Every entry in this file is a machine-learned estimate of what the listed functional would return, not a calculated or measured result. Some random noise has been added.

The ML-estimated r2SCAN prediction for the minimum segregation energy (interface minus semiconductor interior, at the most favourable site) of interstitial Zn at the boundary between Ge(001) and a film of Au (remark: an idealized interface) is about -2.3 eV.
For the best-site segregation energy (interface minus semiconductor interior) for As substituting for Si at the plane of contact between NbGe2 and Si(001) (remark: an idealized interface), the ML-estimated r2SCAN value is -0.6 eV.
Applied to interstitial Ni at the plane of contact between Mo3Si and Si(111) (remark: an idealized interface), ML-estimated r2SCAN gives the bulk-to-interface transfer energy (dopant energy at the best interface site minus that in the semiconductor) as -1.6 eV.
We report the ML-estimated r2SCAN segregation energy (minimum dopant energy over interface sites minus its energy within the semiconductor) for the Be-on-Si substitution where NbAu2 meets Si(001) (remark: an idealized interface) as about -1.8 eV.
System: the Na_i defect at the Si(111) face beneath a layer of ZrC (remark: an idealized interface); functional: ML-estimated r2SCAN; segregation energy: 0.1 eV.
The ML-estimated r2SCAN data give the interfacial segregation energy (energy at the preferred interface site, taking the semiconductor interior as zero) for Sn at a site normally held by Si at an interface site in the HfZn2/Si(110) stack (remark: an idealized interface) as -0.4 eV.
Using ML-estimated r2SCAN, we find that the best-site segregation energy for Au at an interstitial site at the interface of NiAs2 on Si(001) (remark: an idealized interface) is about -2.42 eV.
Property: dopant segregation energy (positive if the dopant prefers the semiconductor interior to every interface site); system: one H atom in an interstitial position at the interface of Ge(001) with an overlayer of SrSi (remark: an idealized interface); ML-estimated r2SCAN value: -0.8 eV.
For a single Mn interstitial at the interface of WNi4 on Si(110) (remark: an idealized interface), the best-site segregation energy expected from ML-estimated r2SCAN is about -2.2 eV.
Question: For one Sn atom in place of a host Si atom at the boundary between Si(110) and a film of NbGe2 (CrSi2 type) (remark: an idealized interface), what is the segregation energy per dopant atom in ML-estimated r2SCAN? Answer: -0.4 eV.
This section concerns the In-on-Si substitution at the interface of Si(001) with an overlayer of LaC2 (remark: an idealized interface), whose segregation energy per dopant atom in ML-estimated r2SCAN is -0.81 eV.
The short answer is that the ML-estimated r2SCAN best-site segregation energy (interface minus semiconductor interior) for an extra F atom between lattice sites at an interface site in the Lu/Si(001) stack (remark: an idealized interface) is -3.39 eV.
In the case of the H interstitial sitting between the ZrSi film and the Ge(110) surface (remark: an idealized interface), the best-site segregation energy from ML-estimated r2SCAN is about -1.7 eV.
ML-estimated r2SCAN segregation energy (minimum dopant energy over interface sites minus its energy within the semiconductor) for Be substituting for Si at the interface between amorphous Ga0.7La0.3O1.5 and Si(001) (remark: an idealized interface; a learned potential made the glass): -1.2 eV.
ML-estimated r2SCAN segregation energy (energy change on moving the dopant from inside the semiconductor to its most stable interface site) for Zr at an interstitial site sitting between the NbSi2 film and the SiGe(001) surface (remark: an idealized interface): -2.3 eV.
Result for Al at a site normally held by Si at an interface site in the Re/Si(110) stack (remark: an idealized interface), ML-estimated r2SCAN level, segregation energy (final minus initial energy as the dopant leaves the semiconductor interior for the best interface site): -1.71 eV.
The table lists the ML-estimated r2SCAN interface segregation energy (referenced to the dopant inside the semiconductor, negative if the best interface site attracts it) for Mg at a site normally held by Si at the Si(001) face beneath a layer of ScP (relaxed from COD 2310238) (remark: an idealized interface) as -2.6 eV.
